Estimates, from a fitted model

# ML-estimated enthalpy of formation [eV/atom]; ML-estimated Young modulus [GPa]; ML-estimated shear modulus [GPa]
Rh3Sb2 -0.49 160 59
Cd₃AsI₉ -0.47 21 7.8
AgHf₂ -0.10 140 51
Re₂CoKClO₁₂ -1.36 38 15.4
BH2Br2N -0.76 17 6.9
TaI₅ -0.47 18 7.1
Ca9CoTe6Cl8 -2.11 46 18.2
Li2BeCl4 -1.96 28 11.0
Ni₂Cd₃Al₄O₁₁ -2.37 180 66
Fe₂ZrSi -0.52 290 117
Cr2Co3O6 (Pnnm) -1.82 180 71
Zn₂BaK₂H₈ -0.35 37 15.1
EuLi₂SiSe₄ (P3₁21, trigonal) -1.41 50 20.2
YFe4Ni -0.14 150 54
CuBr₂O₆ -0.17 39 14.9
SnC (P6₃mc, hexagonal) 0.49 220 92
PbNi₂Mg -0.12 90 35.3
Bi₂Se₀.₂₁Te₂.₇₉ -0.17 48 18.8
Ru₃Ga -0.10 220 79
Na₄ZnCl₂O₂ -1.84 51 19.7
Bi4Se5 -0.30 48 18.7
ZnH₂ 0.04 39 15.6
F₆Li₂Si (Fm3̄m, cubic) -3.42 68 29.0
Pd₁₃Mg -0.12 140 48.9